amorphous Ge14Te86 / ML-r2SCAN+D3 (remark: a learned potential made the glass) / per-atom formation energy: 0.09 eV atom⁻¹
a-Si–As–Te (24 at.% Si, 16 at.% As and 60 at.% Te) / ML-r2SCAN+D3 (remark: a learned potential made the glass) / per-atom formation energy: 0.06 eV atom⁻¹
a-Ga–Si–Te–Se (2 at.% Ga, 8 at.% Si, 21 at.% Te and 69 at.% Se) / ML-r2SCAN+D3 (remark: a learned potential made the glass) / per-atom formation energy: -0.07 eV atom⁻¹
a-Ti-Si-Ta-Al-O-N (cation ratio Ti:Si:Ta:Al = 34:33:27:6, N/(N+O) = 0.23) / ML-r²SCAN (remark: a learned potential made the glass) / per-atom formation energy: -2.46 eV atom⁻¹
amorphous silicon yttrium aluminum oxide (Y/(Si+Y+Al) = 0.12, Al/(Si+Y+Al) = 0.11) / ML-r²SCAN (remark: a learned potential made the glass) / per-atom formation energy: -3.03 eV atom⁻¹
a-SiYTiOx (Si:Y:Ti = 56:30:14) / ML-r²SCAN (remark: a learned potential made the glass) / per-atom formation energy: -3.21 eV atom⁻¹
a-SiAlSrOx (Si:Al:Sr = 47:36:17) / ML-r²SCAN (remark: a learned potential made the glass) / per-atom formation energy: -3.09 eV atom⁻¹
a-As–Te–Se–S (11 at.% As, 11 at.% Te, 36 at.% Se and 42 at.% S) / ML-r2SCAN+D3 (remark: a learned potential made the glass) / per-atom formation energy: 0.06 eV atom⁻¹
amorphous La44Al32N24 oxide / ML-r²SCAN (remark: a learned potential made the glass) / per-atom formation energy: -3.13 eV atom⁻¹
amorphous gallium scandium oxide (Ga0.79Sc0.21O1.5) / ML-r²SCAN (remark: a learned potential made the glass) / per-atom formation energy: -2.51 eV atom⁻¹
a-TaSiTiOx (Ta:Si:Ti = 47:36:17) / ML-r²SCAN (remark: a learned potential made the glass) / per-atom formation energy: -2.92 eV atom⁻¹
a-Si-Al-O-N (cation ratio Si:Al = 79:21, N/(N+O) = 0.22) / ML-r²SCAN (remark: a learned potential made the glass) / per-atom formation energy: -2.46 eV atom⁻¹
amorphous Al65As35 oxynitride with 17% N / ML-r²SCAN (remark: a learned potential made the glass) / per-atom formation energy: -2.42 eV atom⁻¹
amorphous Ta69As31 oxynitride with 32% N / ML-r²SCAN (remark: a learned potential made the glass) / per-atom formation energy: -2.00 eV atom⁻¹
a-As–Te–Se–S (14 at.% As, 41 at.% Te, 16 at.% Se and 29 at.% S) / ML-r2SCAN+D3 (remark: a learned potential made the glass) / per-atom formation energy: 0.05 eV atom⁻¹
a-Y-Si-Al-O-N (cation ratio Y:Si:Al = 61:34:5, N/(N+O) = 0.1) / ML-r²SCAN (remark: a learned potential made the glass) / per-atom formation energy: -3.28 eV atom⁻¹
a-SiScLaOx (Si:Sc:La = 74:20:6) / ML-r²SCAN (remark: a learned potential made the glass) / per-atom formation energy: -3.10 eV atom⁻¹
a-Ge–As–S (3 at.% Ge, 10 at.% As and 87 at.% S) / ML-r2SCAN+D3 (remark: a learned potential made the glass) / per-atom formation energy: 0.00 eV atom⁻¹
amorphous As43Sb57 / ML-r2SCAN+D3 (remark: a learned potential made the glass) / per-atom formation energy: 0.00 eV atom⁻¹
a-Ge–Si–As–Se–S (36 at.% Ge, 15 at.% Si, 10 at.% As, 23 at.% Se and 16 at.% S) / ML-r2SCAN+D3 (remark: a learned potential made the glass) / per-atom formation energy: -0.12 eV atom⁻¹
a-LaSiAlOx (La:Si:Al = 61:29:10) / ML-r²SCAN (remark: a learned potential made the glass) / per-atom formation energy: -3.46 eV atom⁻¹
a-AlSiSrOx (Al:Si:Sr = 59:22:19) / ML-r²SCAN (remark: a learned potential made the glass) / per-atom formation energy: -3.15 eV atom⁻¹
a-Ga–Ge–Sb–S (19 at.% Ga, 7 at.% Ge, 10 at.% Sb and 64 at.% S) / ML-r2SCAN+D3 (remark: a learned potential made the glass) / per-atom formation energy: -0.43 eV atom⁻¹
amorphous Cl65Sr35 oxynitride with 20% N / ML-r²SCAN (remark: a learned potential made the glass) / per-atom formation energy: -1.87 eV atom⁻¹